Machine-learning estimates, not calculations

Crystal	Symmetry	Case	Theory	Remark	Result
α-quartz SiO2	P3221	N on O's site next to interstitial vanadium (V, which isn't a vacancy)	surrogate HSE06	-	pairing energy (N$_{O}^{0}$ + vanadium$_{i}^{2+}$ -> (N$_{O}$–vanadium$_{i}$)$^{2+}$, isolated defects minus complex) 1.2 eV
α-GaN	-	Ta–Be complex (Ta$_{Ga}$–Be$_{i}$)	ML-predicted HSE06	shallow levels aren't counted	trap level E$_{t}$ − E$_{v}$ (4+/2+) 1.64 eV
Cu2O	Pn-3m	substitutional boron impurity at the copper site paired with interstitial carbon	ML-HSE06	-	pairing energy (neutral pair from neutral constituents, isolated defects minus complex) 2.69 eV
hexagonal La2O3	P-3m1	Nb on La's site next to interstitial O	ML-predicted HSE06	shallow levels aren't counted	trap level E$_{t}$ − E$_{v}$ (2-/3-) 5.15 eV
α-quartz GeO2	P3121	Ag on Ge's site next to Fe on Ge's site	ML-estimated HSE06	-	pairing energy (Ag$_{Ge}^{2-}$ + Fe$_{Ge}^{0}$ -> (Ag$_{Ge}$–Fe$_{Ge}$)$^{2-}$, isolated defects minus complex) 0.88 eV
diamond cubic Si	Fd$\bar{3}$m	Be–P complex (Be$_{Si}$–P$_{Si}$)	ML-HSE06	-	pairing energy (Be$_{Si}^{2-}$ + P$_{Si}^{1+}$ -> (Be$_{Si}$–P$_{Si}$)$^{1-}$, isolated defects minus complex) 1.13 eV
HfZrO$_{4}$	Pc	Re–W complex (Re$_{Hf}$–W$_{Hf}$), an ordered alloy	estimated HSE06	-	pairing energy (Re$_{Hf}^{3+}$ + W$_{Hf}^{2+}$ -> (Re$_{Hf}$–W$_{Hf}$)$^{5+}$, isolated defects minus complex) -0.42 eV
zircon-type ZrSiO$_{4}$	-	Al–Ge complex (Al$_{Si}$–Ge$_{Zr}$)	estimated HSE06	shallow levels aren't counted	trap level E$_{t}$ − E$_{v}$ (1-/3-) 5.02 eV
sinoite (Si$_{2}$N$_{2}$O)	-	P–Ta complex (P$_{Si}$–Ta$_{Si}$)	ML-estimated HSE06	shallow levels aren't counted	trap level E$_{t}$ − E$_{v}$ (1-/2-) 5.24 eV
rutile SnO2	P42/mnm	Ca on Sn's site next to S on O's site	ML-estimated HSE06	-	pairing energy (E$_{F}$ at the CBM, isolated defects minus complex) 0.34 eV
wurtzite ZnO	-	Li–F complex (Li$_{Zn}$–F$_{i}$)	ML-estimated HSE06	shallow levels aren't counted	trap level E$_{t}$ − E$_{v}$ (1-/2-) 1.53 eV
MgO	Fm-3m	N on O's site next to Zr on Mg's site	surrogate HSE06	shallow levels aren't counted	trap level E$_{t}$ − E$_{v}$ (0/1-) 6.29 eV
monoclinic ZrO$_{2}$	P2$_{1}$/c	Ge–S complex (Ge$_{Zr}$–S$_{O}$)	ML-estimated HSE06	shallow levels aren't counted	trap level E$_{t}$ − E$_{v}$ (0/2-) 4.09 eV
monoclinic HfO$_{2}$	P2$_{1}$/c	N$_{i}$ migration, q = +3	ML-estimated r2SCAN	-	migration barrier 1.55 eV
alpha-Al$_{2}$O$_{3}$	R$\bar{3}$c	Li–Ti complex (Li$_{Al}$–Ti$_{Al}$)	ML-HSE06	shallow levels aren't counted	trap level E$_{t}$ − E$_{v}$ (1-/2-) 5.17 eV
3C-SiC	F$\bar{4}$3m	Al–Cl complex (Al$_{Si}$–Cl$_{C}$)	ML-estimated HSE06	-	pairing energy (neutral pair from neutral constituents, isolated defects minus complex) 3.36 eV
β-Ga$_{2}$O$_{3}$	C2/m	C$_{i}$ migration, q = +2	ML-predicted HSE06	-	migration barrier 1.39 eV
zinc-blende InP	F$\bar{4}$3m	vacancy–Be complex (V$_{In}$–Be$_{i}$)	ML-HSE06	-	pairing energy (neutral pair from neutral constituents, isolated defects minus complex) 4.1 eV
tetragonal SnO	P4/nmm	Hf$_{i}$ migration, q = +4	ML-predicted r2SCAN	-	migration barrier 1.35 eV
rock-salt ZrN	Fm$\bar{3}$m	vacancy-mediated Ag diffusion on the N sublattice	ML-predicted r2SCAN	-	migration barrier 3.71 eV
fluorite-type CaF$_{2}$	Fm$\bar{3}$m	vacancy-mediated Si diffusion on the F sublattice, q = -2	estimated r2SCAN	-	migration barrier 2.67 eV
garnet Y$_{3}$Al$_{5}$O$_{12}$	Ia$\bar{3}$d	Nb$_{i}$ migration, q = +2	surrogate r2SCAN	-	migration barrier 1.41 eV
anatase TiO$_{2}$	I4$_{1}$/amd	Fe–Y complex (Fe$_{Ti}$–Y$_{Ti}$)	ML-predicted HSE06	shallow levels aren't counted	trap level E$_{t}$ − E$_{v}$ (2+/1+) 0.75 eV
zinc-blende GaAs	F-43m	interstitial Cl next to interstitial Ni	ML-predicted HSE06	-	pairing energy (Cl$_{i}^{0}$ + Ni$_{i}^{0}$ -> (Cl$_{i}$–Ni$_{i}$)$^{0}$, isolated defects minus complex) 0.43 eV